ML-r2SCAN+rVV10 gives triclinic KO9P3Sr [P-1, no. 2] an enthalpy of formation of -2.7 eV/atom.
ML-HSE06 hybrid DFT predicts that triclinic Cs2F14Mo2O11Sr3Ti4 [P-1, no. 2] has an estimated energy band gap of 4.2 eV.
ML-r2SCAN meta-GGA gives Cu2As on diamond (001) an interface energy of 3.9 J/m^2.
ML-r2SCAN+rVV10 gives melt-quenched amorphous Si-Mg-Al-B-O-N (cation ratio Si:Mg:Al:B = 69:10:11:10, N/(N+O) = 0.5) (remark: a learned potential made the glass) a Young's modulus E of 153 GPa.
an ML model of a dielectric-dependent hybrid+SOC predicts that β-Al0.5Ga1.5O3/β-AlIn0.5Ga0.5O3 on β-Al1.25In0.5Ga0.25O3(010) (remark: this method failed a lab check) has a ΔEc (β-AlIn0.5Ga0.5O3 relative to β-Al0.5Ga1.5O3) of -0.4 eV.
ML-DD-r2SCANH with spin-orbit coupling predicts that cubic Be2N2Zn [I-43m, no. 217] has an estimated energy band gap of 4.1 eV.
an ML model of a dielectric-dependent hybrid+SOC gives the junction between β-Al0.75In0.5Ga0.75O3 and β-Ga2O3 on β-Al1.25In0.25Ga0.5O3(−201) (remark: this method failed a lab check) a ΔEv (β-Al0.75In0.5Ga0.75O3 relative to β-Ga2O3) of 0.3 eV.
ML-r2SCAN meta-GGA predicts that tetragonal GeHfLi2O5 [P4/nmm, no. 129] has an ε∞ (r2SCAN) of 3.4.
ML-r2SCAN+rVV10 predicts that melt-quenched amorphous silicon-selenium (30 at.% Si and 70 at.% Se) (remark: a learned potential made the glass) has a formation energy per atom of -0.4 eV/atom.
ML-HSE06 on a learned potential's paths gives Tl_{i} migration in cubic Se4TaTl3 [I-43m, no. 217] (ion charge: 2, path: the easiest) an activation energy for migration of 0.1 eV.
ML-r2SCAN with HSE06 band edges predicts that VPt on Ga2AsSb (110) (remark: this method failed a lab check) has a ΦBn of 0.2 eV.
ML-r2SCAN meta-GGA predicts that Lu and Nb on each other's sites in LuNbO4 [P2/c] (charge: 0) has an E_f (close antisite pair) of 2.1 eV.
ML-r2SCAN meta-GGA gives orthorhombic N4OTa2Ti [Pmma, no. 51] an enthalpy of formation of -1.7 eV/atom.
ML-r2SCAN meta-GGA gives tetragonal Ca4CuH16Ir3 [I41/amd, no. 141] an enthalpy of formation of -0.5 eV/atom.
ML-r2SCAN meta-GGA gives the (10-12) surface of hexagonal AgCl [P63mc, no. 186] a surface energy γ of 0.2 J/m^2.
ML-r2SCAN+rVV10 predicts that LiZnAlSe3 [Cm] has a compression modulus of 50 GPa.
ML-r2SCAN+rVV10 predicts that the (110) surface of orthorhombic S2Sn [Pbcn, no. 60] has a VBM depth below vacuum of 6.6 eV.
ML-r2SCAN+rVV10 predicts that cubic Fe3Al (100) on a tetragonal TiAlN2 (001) [rock salt (100)] substrate (remark: this method failed a lab check) has a work of separation of 4.2 J/m^2.
ML-r2SCAN+rVV10, quasi-harmonic to first order predicts that orthorhombic BeSe2Zn [Pna21, no. 33] has an average linear CTE at room temperature (r2SCAN) of 8 10⁻⁶/K.
ML-r2SCAN+rVV10 predicts that triclinic C11H23Cl2NSi2Ti [P-1, no. 2] has an average electron effective mass of 32 mₑ.
ML-HSE06+SOC predicts that the junction between InP0.8125As0.1875 and Ga0.875In0.125As on GaAs(110) (remark: this method failed a lab check) has a ΔEc (In0.125Ga0.875As relative to InAs0.1875P0.8125) of 0.1 eV.
ML-r2SCAN+rVV10 with HSE06 band edges predicts that TiN(001) on Sr-ended SrHfO3(101) (orthorhombic perovskite structure) has a ΦBn of 1.2 eV.
ML-HSE06 hybrid DFT gives monoclinic CaLaN2NbO4Ti [Pc, no. 7] an enthalpy of formation of -2.6 eV/atom.
ML-r2SCAN meta-GGA gives a-Co–Al–P (72 at.% Co, 18 at.% Al and 10 at.% P) (remark: a learned potential made the glass) a mass density of 7.3 g/cm3.